Cs₂BaBr₄ (space group I4̄2d, No. 122); ML-r2SCAN+rVV10 shifted to the HSE06 gap; onset of direct absorption at 10 per μm 6.1 eV
Mn₃Be₂SnPd₃F₁₈ (space group C2/c, No. 15); ML-r2SCAN+U shifted to the HSE06 gap; onset of direct absorption at 10 per μm 3.3 eV
Fe₂Ru₂O₇ (space group Fd3̄m, No. 227); ML-r2SCAN shifted to the HSE06 gap; onset of direct absorption at 10 per μm 1.9 eV
KTi₃MnTl₄O₁₄ (space group P1̄, No. 2); ML-r2SCAN+U shifted to the HSE06 gap; onset of direct absorption at 10 per μm 3.5 eV
Ba₇SrMg₂O₁₀ (space group P3m1, No. 156); ML-r2SCAN shifted to the HSE06 gap; onset of direct absorption at 10 per μm 4.8 eV
Cs₂InPuBr₆ (space group C2, No. 5); ML-r2SCAN+U+rVV10 shifted to the HSE06 gap; onset of direct absorption at 10 per μm 4.3 eV
CeV₃(BO₃)₄ (space group R32, No. 155); ML-r2SCAN+U shifted to the HSE06 gap; onset of direct absorption at 10 per μm 4.9 eV
K5SiSe4(SeH) (space group C2/m); ML-r2SCAN shifted to the HSE06 gap; onset of direct absorption at 10 per μm 4.2 eV
Bi14O20(SO4) (space group Cm); ML-r2SCAN shifted to the HSE06 gap; onset of direct absorption at 10 per μm 4.4 eV
Ca3TcO6 (space group P21/c); ML-r2SCAN shifted to the HSE06 gap; onset of direct absorption at 10 per μm 1.4 eV
Cs₃Cr₂I₉ (space group P6₃/mmc, No. 194); ML-r2SCAN+U shifted to the HSE06 gap; onset of direct absorption at 10 per μm 2.3 eV
SbNH₃F₆ (space group C2/c, No. 15); ML-r2SCAN+rVV10 shifted to the HSE06 gap; onset of direct absorption at 10 per μm 8.4 eV